Estimates, from a fitted model

For each compound: ML-estimated Debye temperature [K]; ML-estimated formation enthalpy [eV/atom]; ML-estimated polycrystalline bulk modulus [gigapascals]
Cr0.04Mn0.96Si, 660 -0.35 169
Pt3TiP, 250 -0.8 219
MgRhTm4 [F-43m], 200 -0.44 66
Rh2Al3La, 360 -0.8 116
NiKP, 270 -0.51 39.4
HfRhSi, 340 -1.1 193
NaAsPdSe4, 160 -0.44 21.9
NiLa3P5 [P63/mcm], 340 -1.3 89
LuGeMg4, 320 -0.32 53
YbI2 [P6/mmm], 120 -1.7 17.0
CsNi2S3, 200 -0.76 27.8
Sn2HfCo2, 320 -0.35 139
CuAs2, 300 -0.07 83
CeAg2Ge1.9Si0.1, 250 -0.44 82
Ag8Se5, 160 -0.12 60
Sn3SrNaAs3, 220 -0.51 43.5